# Machine-learning estimates for materials that may not exist

Crystal  Symmetry  Method  Result
Au3In/4H-SiC(000-1)  -  ML-r2SCAN  interface energy 1.47 J/m²
LiEr2(SO4)2F3  Pbcn, no. 60  ML-r2SCAN  electronic permittivity by r2SCAN 2.62